Surrogate-model predictions

estimated HSE06 gives Sn on Hf's site next to a vacancy of O in polar orthorhombic HfO2 (remark: shallow levels aren't counted) a transition level for -1/-2 relative to the VBM of 4.82 eV. ML-estimated HSE06 gives substitutional Lu on the Al site and Al occupying one O site side by side in θ-Al2O3 (remark: shallow levels aren't counted) a 0/-1 thermodynamic level (from VBM) of 4.57 eV.